Machine-learning estimates, not calculations

When Fm-3m Au(111) on R-3c InF3(10-14) is calculated with ML-estimated r²SCAN+rVV10 (remark: this method failed a lab check: work of separation), the work of separation is 0.66 J m-2. We ran ML-estimated r²SCAN+rVV10 on CuZn(110) on a HfO2(001) (baddeleyite type) substrate (remark: this method failed a lab check: a work of adhesion's change between two substrates) and found that its work of separation is 0.93 J m-2. We ran ML-estimated r²SCAN+rVV10 on Fd-3m Bi2Ru2O7(111) on Immm V3B4(112) and found that its work of separation is 2.9 J m-2. When the Na2S5(110) [Pnma]/Rb2Se(110) [Fm-3m] interface is calculated with ML-estimated r²SCAN+rVV10, the work of separation is 0.55 J m-2. We ran ML-estimated r²SCAN+rVV10 on the TiGa3(112) [I4/mmm]/K3AuO(100) [Pm-3m] interface (remark: this method failed a lab check: work of separation) and found that its work of separation is 0.81 J m-2. When Cmmm BiTi8O7(010) on P6322 Ni3N(0001) is calculated with ML-estimated r²SCAN+rVV10, the work of separation is 3.09 J m-2. We ran ML-estimated r²SCAN+rVV10 on P-3m1 ZrTe2(0001) on I4/mcm BaTe2(112) (remark: this method failed a lab check: work of separation) and found that its work of separation is 0.37 J m-2. We ran ML-estimated r²SCAN+rVV10 on the RbAu(100) [Pm-3m]/Li2Se(110) [Fm-3m] interface and found that its work of separation is 0.6 J m-2. When the TaN(10-10) [P-6m2]/TlInSe2(211) [I4/mcm] interface is calculated with ML-estimated r²SCAN+rVV10 (remark: this method failed a lab check: work of separation), the work of separation is 0.59 J m-2. We ran ML-estimated r²SCAN+rVV10 on the PdSb2(100) [Pa-3]/CuAl(001) [C2/m] interface and found that its work of separation is 1.74 J m-2. When the Cu3Al(100) [Pmmn]/RbSmSe2(10-14) [R-3m] interface is calculated with ML-estimated r²SCAN+rVV10 (remark: this method failed a lab check: work of separation), the work of separation is 0.78 J m-2. We ran ML-estimated r²SCAN+rVV10 on the CaBr2(100) [Pnnm]/MoS2(0001) [P63/mmc] interface and found that its work of separation is 0.16 J m-2. When the In6S7(101) [P21/m]/Pr2O2S(0001) [P-3m1] interface is calculated with ML-estimated r²SCAN+rVV10, the work of separation is 0.61 J m-2. We ran ML-estimated r²SCAN+rVV10 on the Nb6C5(11-1) [C2/m]/AlInAs2(100) [P-4m2] [zincblende (110)] interface (remark: this method failed a lab check: work of separation) and found that its work of separation is 1.99 J m-2. When Ir(111) on a wolframite-type InTaO4(−111) substrate is calculated with ML-estimated r²SCAN+rVV10 (remark: this method failed a lab check: a work of adhesion's change between two substrates), the work of separation is 1.34 J m-2. We ran ML-estimated r²SCAN+rVV10 on Cr(110) on C(001) (diamond structure) (remark: this method failed its lab check) and found that its work of separation is 3.88 J m-2. When the VB2(10-11) [P6/mmm]/Nb2Se(001) [C2/m] interface is calculated with ML-estimated r²SCAN+rVV10, the work of separation is 1.66 J m-2. When Fm-3m YB12(110) on Fm-3m Al(111) is calculated with ML-estimated r²SCAN+rVV10, the work of separation is 2.57 J m-2. When the Sb(0001) [R-3m]/Ba2OTe(001) [P4/nmm] interface is calculated with ML-estimated r²SCAN+rVV10 (remark: this method failed a lab check: work of separation), the work of separation is 0.33 J m-2. When the BiInO3(100) [Pna21]/SiO2(10-11) [P3221] interface is calculated with ML-estimated r²SCAN+rVV10, the work of separation is 1.86 J m-2. When the CaMg2As2(0001) [P-3m1]/GdAlO3(100) [Pnma] interface is calculated with ML-estimated r²SCAN+rVV10, the work of separation is 1.06 J m-2. We ran ML-estimated r²SCAN+rVV10 on the NbFeSb(110) [F-43m]/LaYO3(100) [Pnma] interface and found that its work of separation is 2.13 J m-2. When the Nb21S8(100) [I4/m]/Nb3S4(10-10) [P63/m] interface is calculated with ML-estimated r²SCAN+rVV10, the work of separation is 1.92 J m-2. We ran ML-estimated r²SCAN+rVV10 on Fm-3m Ir(111) on Pbam Y4C5(100) and found that its work of separation is 2.91 J m-2. When the Sc4C3(110) [I-43d]/Y2Ti2O7(110) [Fd-3m] interface is calculated with ML-estimated r²SCAN+rVV10, the work of separation is 2.09 J m-2. When the HfRu(111) [Pm-3m]/NiSb2(010) [Pnnm] interface is calculated with ML-estimated r²SCAN+rVV10, the work of separation is 3.22 J m-2. We ran ML-estimated r²SCAN+rVV10 on P6/mmm ZrB2(0001) on Fm-3m Rb2Se(111) (remark: this method failed a lab check: work of separation) and found that its work of separation is 0.43 J m-2. When P63/mmc Ti2InN(10-10) on Fm-3m PtIn2(110) is calculated with ML-estimated r²SCAN+rVV10, the work of separation is 1.48 J m-2. We ran ML-estimated r²SCAN+rVV10 on I4/mcm Pt3Ge(211) on Fm-3m Cu(100) and found that its work of separation is 3.43 J m-2. We ran ML-estimated r²SCAN+rVV10 on the K(100) [Im-3m]/Ta2Se(001) [P4/nmm] interface and found that its work of separation is 0.63 J m-2. When the Ti2AlC(0001) [P63/mmc]/NbAu2(11-20) [P6/mmm] interface is calculated with ML-estimated r²SCAN+rVV10, the work of separation is 4.79 J m-2. We ran ML-estimated r²SCAN+rVV10 on the MoSi2(001) [I4/mmm]/YSi2(101) [I41/amd] interface and found that its work of separation is 2.53 J m-2.